Estimates, from a fitted model

# ML-estimated maximum zone-centre phonon frequency [cm⁻¹]; ML-estimated Debye temperature [K]; ML-estimated total thermal conductivity [W/mK]
Se3AuO9F3 is 1031 196 1.7
V4Er2Al3C3 is 656 507 19
RbLiMoO4 (rubidium lithium molybdate) is 934 248 1.7
Cs6SrY2Ni4O11 is 714 242 1.1
Sm0.4Ho1.6CuO4 is 619 393 3.1
EuPb2 is 123 139 12
MgGeS3 is 433 332 2.4
Mg2GeS4 is 440 375 2.1
Zr(TeO4)2 is 906 489 5.6
Sr2Co3As2O2 is 463 272 4.4
Gd0.26Bi0.74FeO3 is 679 371 2.3
KYO2 is 468 463 6.6
NaNbSi3O9 is 1157 522 2.3
KNLi2 is 660 371 4.1
Sc2Ti2Se2O5 is 652 413 2.9
V1.8P0.2O3 [R-3c] is 767 604 4.2